Surrogate-model predictions

β-SiC, Li_C–Te_Si pair by ML-HSE06 -> binding energy (positive if they attract) (Li_C(0) + Te_Si(+2) → Li_C–Te_Si(+2)) 1.45 eV
2H-AlN, S_N–Ni_i pair by surrogate HSE06 -> binding energy (positive if they attract) (S_N(+1) + Ni_i(+2) → S_N–Ni_i(+3)) -1.15 eV
α-Al2O3, aluminum-site zirconium adjacent to vanadium in an interstitial position by estimated HSE06 -> binding energy (positive if they attract) (Zr_Al(0) + vanadium_i(+1) → Zr_Al–vanadium_i(+1)) 1.23 eV
wurtzite GaN (P63mc), Ca on Ga's site next to Sc on Ga's site by ML-estimated HSE06 -> binding energy (positive if they attract) (between neutral defects) 0.03 eV
zircon-type HfSiO4, Al_Si–As_Hf pair by estimated HSE06 (remark: shallow levels aren't counted) -> transition level above valence band (0/-2) 4.06 eV
Si-I, Fe_i–Li_i pair by estimated HSE06 -> binding energy (positive if they attract) (Fe_i(0) + Li_i(+1) → Fe_i–Li_i(+1)) 0.17 eV
zinc-blende GaAs (No. 216), Ag_Ga–N_As pair by ML-HSE06 -> binding energy (positive if they attract) (Ag_Ga(-1) + N_As(0) → Ag_Ga–N_As(-1)) 0.53 eV
wurtzite ZnO (No. 186), Al_Zn–Fe_Zn pair by surrogate HSE06 -> binding energy (positive if they attract) (between neutral defects) 0.04 eV
beta-Ga2O3, Ca_Ga–Co_i pair by estimated HSE06 -> binding energy (positive if they attract) (Fermi level at mid-gap) 0.99 eV
HfO2 (Pca21), Lu on Hf's site next to W on Hf's site by ML-estimated HSE06 -> binding energy (positive if they attract) (Lu_Hf(-1) + W_Hf(-1) → Lu_Hf–W_Hf(-2)) -0.08 eV
monoclinic ZrO2, Fe_Zr–V_O pair by surrogate HSE06 (remark: shallow levels aren't counted) -> transition level below conduction band (+3/+2) 4.88 eV
low quartz (SiO2), Ga_Si–Be_i pair by ML-predicted HSE06 -> binding energy (positive if they attract) (Fermi level at mid-gap) 3.01 eV
ZB InP, Fe_In–Nb_In pair by ML-predicted HSE06 -> binding energy (positive if they attract) (between neutral defects) 0.72 eV
c-BAs, Al_B–Be_B pair by ML-HSE06 -> binding energy (positive if they attract) (Al_B(0) + Be_B(-1) → Al_B–Be_B(-1)) -0.03 eV
ZnTe (No. 216), Nb_i diffusion, zinc-blende, singly positive by estimated r²SCAN -> migration barrier 1.2 eV
2H-MoS2 (No. 194), Ba_Mo–V_Mo pair by ML-HSE06 -> binding energy (positive if they attract) (Fermi level at the conduction band's bottom) 0.83 eV
Ge (Fd-3m), Sr migration by the vacancy mechanism, diamond-cubic, on Ge's site, paired with a vacancy of Ge, charge -2 by ML-predicted HSE06 -> migration barrier 2.22 eV
bixbyite In2O3 (No. 206), La_In–S_O pair by ML-estimated HSE06 (remark: shallow levels aren't counted) -> transition level below conduction band (+6/+4) 1.93 eV
HfZrO4 (No. 7), Sc_Hf–V_Hf pair, chemically ordered alloy by ML-estimated HSE06 -> binding energy (positive if they attract) (Sc_Hf(0) + v_Hf(0) → Sc_Hf–v_Hf(0)) 0.74 eV
CaF2 (No. 225), Ge_i diffusion, fluorite-type, doubly positive by ML-r²SCAN -> migration barrier 1.74 eV
Sc2O3 (No. 206), S_i diffusion, bixbyite, doubly positive by ML-estimated HSE06 -> migration barrier 1.65 eV
A-La2O3, N_O–C_i pair by surrogate HSE06 (remark: shallow levels aren't counted) -> transition level above valence band (+3/+1) 3.05 eV
zinc-blende SiGe, Fe_Ge–V_Ge pair, chemically ordered alloy by surrogate HSE06 -> binding energy (positive if they attract) (Fe_Ge(0) + v_Ge(0) → Fe_Ge–v_Ge(0)) 0.59 eV
GaSb (No. 216), Pt_i diffusion, zinc-blende, net charge 0 by estimated HSE06 -> migration barrier 0.48 eV